Crystal; Symmetry; Functional; Electron-polaron binding energy E_b [meV]
AgAuSe6S2; P1; ML-r2SCAN+rVV10 and r2SCAN; 2
CsOCN; Pnma; ML-r2SCAN+rVV10 and r2SCAN; 114